Estimated by a model fitted to DFT

compound	functional	remark	ideal work of separation [J m⁻²]
Au (001) on top of Ti-terminated CaTiO3 (010)	ML-predicted r2SCAN+rVV10	this method failed a lab check: a work of adhesion's change between two substrates	0.86